# Neural-network predictions for real and hypothetical materials

In0.25Al0.0625Ga0.6875As/In0.3125Al0.6875As0.5625Sb0.4375 on GaAs(001)
functional: ML-HSE06 + SOC
remark: this method failed a lab check
valence-band edge of In₀.₂₅Al₀.₀₆₂₅Ga₀.₆₈₇₅As above that of In₀.₃₁₂₅Al₀.₆₈₇₅As₀.₅₆₂₅Sb₀.₄₃₇₅: -0.4 eV

In₀.₂₅Ga₀.₇₅As₀.₈₁₂₅P₀.₁₈₇₅–In₀.₅Al₀.₂₅Ga₀.₂₅As heterointerface grown on GaAs(001)
functional: ML-HSE06 + SOC
remark: this method failed a lab check
valence-band edge of In₀.₂₅Ga₀.₇₅As₀.₈₁₂₅P₀.₁₈₇₅ above that of In₀.₅Al₀.₂₅Ga₀.₂₅As: 0.0 eV

In₀.₈₇₅Al₀.₁₂₅As–Hg₀.₆₈₇₅Zn₀.₃₁₂₅S₀.₇₅Se₀.₂₅ heterointerface grown on In₀.₈₁₂₅Al₀.₁₈₇₅P(001)
functional: ML-HSE06 + SOC
remark: this method failed a lab check
valence-band edge of In₀.₈₇₅Al₀.₁₂₅As above that of Hg₀.₆₈₇₅Zn₀.₃₁₂₅S₀.₇₅Se₀.₂₅: 0.7 eV

Zn₀.₅₆₂₅Cd₀.₄₃₇₅Se–Zn₀.₄₃₇₅Cd₀.₁₈₇₅Mg₀.₃₇₅S₀.₃₇₅Se₀.₆₂₅ heterointerface grown on InP(001)
functional: ML-HSE06 + SOC
remark: this method failed a lab check
valence-band edge of Zn₀.₅₆₂₅Cd₀.₄₃₇₅Se above that of Zn₀.₄₃₇₅Cd₀.₁₈₇₅Mg₀.₃₇₅S₀.₃₇₅Se₀.₆₂₅: 0.4 eV